Approximate values from a learned model (not simulated directly)

At the ML-r2SCAN with HSE06 band edges level, Sn on Mg's site in Mg3MoN4 [Pmn21] (remark: further charges may be stable) shows a transition level above valence band (+1/0) of 2.84 eV.